# Estimates from a network trained on simulations (not first-principles results)

We ran ML-HSE06 + spin-orbit coupling on the In₀.₃₇₅Ga₀.₆₂₅As₀.₁₂₅Sb₀.₈₇₅/AlP heterojunction, pseudomorphic on In₀.₇₅Ga₀.₂₅P(001) (remark: this method failed a lab check) and found that its electron barrier from the first layer into the second layer is -0.3 eV.

When bilayer LaS₃ is calculated with ML-r²SCAN+rVV10 (remark: this method failed a lab check), the energy per unit area required to separate the layers is 0.30 J/m2.

We ran ML-r²SCAN+rVV10 on Cu (111) grown on AgScO₂ (011̄2) (remark: this method failed a lab check) and found that its work per unit area to separate the interface into two free surfaces is 1.3 J/m2.

We ran ML-r²SCAN+rVV10 on a-TiO₂-SiO₂-Al₂O₃-ZnO (molar ratio 37.8:37.8:11.1:13.3) (remark: a learned potential made the glass) and found that its volumetric mass density is 3.2 g/cm³.

When C₁₄H₁₈Cu₄O₂S₂Si [#5] is calculated with ML-r²SCAN+rVV10, the m_h* is 5 m₀.

When Cu₂ZnSiTe₄ (001) covered by Cs (110) is calculated with ML-r²SCAN+rVV10 with HSE06 band edges (remark: this method failed a lab check), the n-type Schottky barrier height is 0.3 eV.

When the In₀.₁₂₅Al₀.₈₇₅As₀.₆₂₅Sb₀.₃₇₅/InₓGa₁₋ₓAs (x = 0.5) heterojunction, pseudomorphic on InP(001) is calculated with ML-HSE06 + spin-orbit coupling (remark: this method failed a lab check), the electron barrier from the first layer into the second layer is -0.9 eV.

We ran ML-r2SCAN on a Ca₃Ag₂Au₂(131) slab [#65] and found that its workfunction is 3.1 eV.

We ran ML-r2SCAN on VRh₄Pt₄ [#139] and found that its bulk modulus B is 276 GPa.

We ran ML-r²SCAN+rVV10 with HSE06 band edges on PdS₂ monolayer contacted by Ta (111) (remark: this method failed a lab check) and found that its n-type Schottky barrier height is 1.4 eV.

When Rb₂ScSbSe₂S₂ [#107] is calculated with ML-HSE06, the estimated band gap is 1.1 eV.

When In3Si3Sn9P [I-4m2] is calculated with ML-r2SCAN, the estimated band gap is 0.0 eV.

When Mn₁₂V₂IrRh [#123] is calculated with ML-r2SCAN, the bare plasma frequency ω_pl is 3.5 eV.

When an Y₂Cr₆Ga₂Sn₃Sb(100) slab [#139] is calculated with ML-r2SCAN, the surface energy γ is 1.2 J/m2.

When P6/mmm NbAu2(11-20) on Fm-3m NaI(100) is calculated with ML-r²SCAN+rVV10 (remark: this method failed a lab check), the work per unit area to separate the interface into two free surfaces is 0.7 J/m2.

When the β-(AlₓGa₁₋ₓ)₂O₃ (x = 0.625)/β-Al₁.₂₅In₀.₅Ga₀.₂₅O₃ heterojunction, pseudomorphic on β-Al₀.₂₅In₀.₂₅Ga₁.₅O₃(2̄01) is calculated with an ML model of a dielectric-dependent hybrid + spin-orbit coupling (remark: this method failed a lab check), the hole barrier from the first layer into the second layer is -0.3 eV.

We ran ML-HSE06 with spin-orbit coupling where it matters, over all directions on BeZnCd₃Se₄S [#2] and found that its average electron effective mass is 0.18 m₀.

When Na₂SrCeF₈ [#119] is calculated with ML-r2SCAN, the m_h* is 5 m₀.

We ran ML-r²SCAN+rVV10 on Ti₂SeS₃ [#166] and found that its bulk modulus B is 40 GPa.

We ran ML-r2SCAN on Sr₂NpO₄ [#55] and found that its m_h* is 18 m₀.

We ran ML-r2SCAN on a Li₆Ge₂O₇(001) slab [#113] and found that its VBM depth below vacuum is 5.7 eV.

When Nb incorporated on the Zr sublattice in cubic ZrOS is calculated with ML-r²SCAN with HSE06 band edges (remark: further charges may be stable), the (1−/0) acceptor level above the valence band is 2.6 eV.

We ran ML-HSE06 + spin-orbit coupling on the In₀.₆₈₇₅Al₀.₃₁₂₅As₀.₅₆₂₅P₀.₄₃₇₅/In₀.₄₃₇₅Ga₀.₅₆₂₅As₀.₅₆₂₅P₀.₄₃₇₅ heterojunction, pseudomorphic on InP(001) (remark: this method failed a lab check) and found that its electron barrier from the first layer into the second layer is -0.2 eV.

When Pt₃Co on top of amorphous ZrO₂ is calculated with ML-r2SCAN (remark: a learned potential made the glass), the unrelaxed work of separation is 1.6 J/m2.